Properties predicted by machine learning for materials that may not exist (not calculations).

Q: What does ML-r²SCAN give for CsTa9V3Ge2Ir2 (I4/mmm)?
A: The formation energy is -0.28 eV per atom.

Q: What does ML-r2SCAN+rVV10 give for amorphous Hf87Ta13 oxide (remark: a learned potential made the glass)?
A: The elastic modulus (E) is 145 GPa.

Task: estimate the ML-r2SCAN with HSE06's shift result for amorphous Zn33Ga10Se57 (remark: a learned potential made the glass; this method failed a lab check).
Answer: predicted Tauc optical gap 1.89 eV

Task: estimate the ML model of a dielectric-dependent hybrid with spin–orbit coupling result for β-Al0.5In0.25Ga1.25O3/β-Al1.5In0.5O3 on β-AlIn0.25Ga0.75O3(001) (remark: this method failed a lab check).
Answer: hole barrier from β-Al0.5In0.25Ga1.25O3 into β-Al1.5In0.5O3 0.33 eV

Q: What does ML-HSE give for C6H4F3N (P21)?
A: The predicted bandgap energy is 4.95 eV.

Task: estimate the ML-r2SCAN+rVV10 result for BL Ta2Pd3Te5 (remark: this method failed a lab check).
Answer: work of separation W_sep 0.355 J/m²

Q: What does ML-r²SCAN give for TiNi on CdTe(001)?
A: The interfacial energy σ is 0.50 J/m².

Task: estimate the ML-r²SCAN result for Cu3Re on a-SiO2 (remark: a learned potential made the glass; this method failed a lab check).
Answer: effective gate work function φm,eff 4.02 eV